Estimates for ideal, clean interfaces

{"formula": "Ir(100) deposited on KBr(110)", "xc": "surrogate r2SCAN+rVV10", "remark": "this method failed a lab check: work of separation", "interfacial work of separation [J m-2]": 0.65}
{"formula": "Pt2Ge(10-10) deposited on TiS2(0001)", "xc": "surrogate r2SCAN+rVV10", "remark": "this method failed a lab check: work of separation", "interfacial work of separation [J m-2]": 1.04}
{"formula": "FePt(001) deposited on CuInS2(110)", "xc": "surrogate r2SCAN+rVV10", "remark": "this method failed a lab check: work of separation", "interfacial work of separation [J m-2]": 2.31}
{"formula": "NiSi(001) deposited on BaMoO3(100)", "xc": "surrogate r2SCAN+rVV10", "interfacial work of separation [J m-2]": 2.03}